CuLiAsO<sub>4</sub> in I-4, at 300 kelvin | ML-r²SCAN | heat capacity weighted anharmonic linewidth percent of frequency 2.10
Au<sub>3</sub>GaLu<sub>3</sub>BaS<sub>10</sub> in Pc, at 300 kelvin | ML-r²SCAN | heat capacity weighted anharmonic linewidth percent of frequency 3.60
ZnCuSr<sub>2</sub>O<sub>2</sub>Se<sub>2</sub> in P3m1, at 300 kelvin | ML-r²SCAN | heat capacity weighted anharmonic linewidth percent of frequency 2.02
Mn<sub>4</sub>Li<sub>2</sub>Ba<sub>2</sub>O<sub>11</sub> in Cmmm, at 300 kelvin | ML-r²SCAN+U | heat capacity weighted anharmonic linewidth percent of frequency 1.43
ZnInAlTeS3 in P1, at 300 K | ML-r²SCAN+rVV10 | heat capacity weighted anharmonic linewidth percent of frequency 1.25
WMg<sub>2</sub>CuO<sub>6</sub> in C2, at 300 kelvin | ML-r²SCAN+U | heat capacity weighted anharmonic linewidth percent of frequency 2.86
Sc2TiO5 in Cmcm, at 300 K | ML-r²SCAN | heat capacity weighted anharmonic linewidth percent of frequency 2.48
NbLa<sub>3</sub>Sr<sub>3</sub>Si<sub>2</sub>O<sub>14</sub> in P321, at 300 kelvin | ML-r²SCAN | heat capacity weighted anharmonic linewidth percent of frequency 4.36
BeZnSi<sub>2</sub>N<sub>4</sub> in I-4, at 300 kelvin | ML-r²SCAN | heat capacity weighted anharmonic linewidth percent of frequency 0.45
BeCd<sub>3</sub>Se<sub>4</sub> in P-43m, at 300 kelvin | ML-r²SCAN | heat capacity weighted anharmonic linewidth percent of frequency 1.57
AsPNClO<sub>10</sub> in Pnma, at 300 kelvin | ML-r²SCAN | heat capacity weighted anharmonic linewidth percent of frequency 4.10
HgLi<sub>2</sub>SiTe<sub>4</sub> in P2, at 300 kelvin | ML-r²SCAN | heat capacity weighted anharmonic linewidth percent of frequency 3.39
Li<sub>2</sub>NaAs in Pmmn, at 300 kelvin | ML-r²SCAN | heat capacity weighted anharmonic linewidth percent of frequency 3.45
Ni<sub>2</sub>Sr<sub>3</sub>O<sub>5</sub> in Immm, at 300 kelvin | ML-r²SCAN+U | heat capacity weighted anharmonic linewidth percent of frequency 2.34
ZnZrTa2O8 in P2, at 300 K | ML-r²SCAN | heat capacity weighted anharmonic linewidth percent of frequency 2.81
Sr2(BO3)Br in P321, at 300 K | ML-r²SCAN | heat capacity weighted anharmonic linewidth percent of frequency 2.48